Machine-learning estimates:

When tetragonal Cu2ZnGeTe4(001)/monoclinic PbTi3O7(001) is calculated with ML-r2SCAN+rVV10 with HSE06 band edges, the VBO (Cu2ZnGeTe4 − PbTi3O7) is 2.1 eV.